Estimates for ideal, clean interfaces

Ni3Sn4(20-1) [C2/m]/Ta(111) [Im-3m] interface by surrogate r²SCAN+rVV10 → separation work 3.6 J m-2